Machine-learning estimates, not calculations

| Formula | Symmetry | System | Method | Remark | Result |
|---|---|---|---|---|---|
| wurtzite zinc(II) oxide | - | Ru_i migration, neutral charge state | ML-r²SCAN | - | migration barrier 1.18 eV |
| HfZrO4 | Pc | Ag on Hf's site next to Sc on Zr's site, an ordered alloy | estimated HSE06 | - | binding energy (positive if they attract) (Ag_Hf(+1) + Sc_Zr(0) → Ag_Hf–Sc_Zr(+1)) 0.79 eV |
| diamond cubic elemental silicon | Fd-3m | indium–titanium complex (In_Si–Ti_Si) | surrogate HSE06 | - | binding energy (positive if they attract) (Fermi level at mid-gap) 0.13 eV |
| wurtzite gallium(III) nitride | P63mc | beryllium–nitrogen complex (Be_Ga–N_i) | surrogate HSE06 | - | binding energy (positive if they attract) (Be_Ga(0) + N_i(+1) → Be_Ga–N_i(+1)) 2.21 eV |
| diamond (carbon) | - | chlorine–hydrogen complex (Cl_i–H_i) | estimated HSE06 | - | binding energy (positive if they attract) (Cl_i(+1) + H_i(+1) → Cl_i–H_i(+2)) 0.06 eV |
| zinc-blende gallium(III) antimonide | - | Zr_i migration, 2+ charge state | ML-estimated r²SCAN | - | migration barrier 1.58 eV |
| HfO2 | Pca21 | Mn on Hf's site next to a vacancy of Hf | ML-HSE06 | - | binding energy (positive if they attract) (Fermi level at the conduction band's bottom) -1.49 eV |
| h-BN | P63/mmc | Se on N's site next to Y on B's site | estimated HSE06 | shallow levels aren't counted | transition level above valence band (+1/0) 3.81 eV |
| 2H-WS2 | P63/mmc | Cu on W's site next to interstitial Ni | ML-predicted HSE06 | - | binding energy (positive if they attract) (Cu_W(-1) + Ni_i(0) → Cu_W–Ni_i(-1)) 1.35 eV |
| rhombohedral yttrium oxide fluoride | - | Hf_i migration, 4+ charge state | surrogate r²SCAN | - | migration barrier 2.17 eV |
| 3C-carborundum | F-43m | oxygen–fluorine complex (O_Si–F_i) | ML-HSE06 | - | binding energy (positive if they attract) (O_Si(+1) + F_i(-1) → O_Si–F_i(0)) 2.53 eV |
| 2H-molybdenum(IV) sulfide | P63/mmc | beryllium–niobium complex (Be_Mo–Nb_Mo) | estimated HSE06 | - | binding energy (positive if they attract) (Be_Mo(-2) + Nb_Mo(-1) → Be_Mo–Nb_Mo(-3)) -0.87 eV |
| α-Al2O3 | R-3c | Ca on Al's site next to Fe on Al's site | ML-predicted HSE06 | - | binding energy (positive if they attract) (Ca_Al(-1) + Fe_Al(-1) → Ca_Al–Fe_Al(-2)) -0.31 eV |
| Si2N2O (disilicon dinitride oxide) | Cmc21 | aluminum–cadmium complex (Al_Si–Cd_Si) | ML-HSE06 | - | binding energy (positive if they attract) (Al_Si(0) + Cd_Si(0) → Al_Si–Cd_Si(0)) 0.71 eV |
| zinc-blende Si0.5Ge0.5 | F-43m | phosphorus–scandium complex (P_Si–Sc_Si), ordered arrangement of the alloy atoms | estimated HSE06 | - | binding energy (positive if they attract) (between neutral defects) 1.46 eV |
| wurtzite AlN | P63mc | Mg on Al's site next to interstitial Mn | ML-predicted HSE06 | - | binding energy (positive if they attract) (Mg_Al(-1) + Mn_i(0) → Mg_Al–Mn_i(-1)) 0.31 eV |